Rough figures, taken from calculations and perturbed at random

approximate HSE06 gives a single Li interstitial immediately neighbouring the O_i defect in diamond cubic Si a pair binding energy (Li_i(+1) + O_i(0) → Li_i–O_i(+1)) of 0.17 eV.

approximate HSE06 predicts that the O monovacancy paired with Nb occupying one Zr site at nearest-neighbour distance in monoclinic ZrO2 has a binding energy (positive if they attract) (between neutral defects) of 0.84 eV.

approximate HSE06 predicts that F on O's site next to S on O's site in monoclinic HfO2 [P21/c] (remark: a level of F_O–S_O may be missing) has a binding energy associated with F_O(+1) + S_O(+2) → F_O–S_O(+3) of -0.37 eV.

approximate HSE06 gives a complex of substitutional O on the N sublattice and a Si atom occupying a Ga site in wurtzite GaN a binding energy of the complex formed via O_N(+1) + Si_Ga(+1) → O_N–Si_Ga(+2) of -0.35 eV.